Surrogate-model predictions

{"compound": "monoclinic HfO2", "space_group": "P21/c", "system": "complex of the O vacancy and an extra, interstitial Cr atom", "method": "ML-estimated HSE06", "pair binding energy (v_O(-1) + Cr_i(-1) → v_O–Cr_i(-2)) [eV]": 1.5}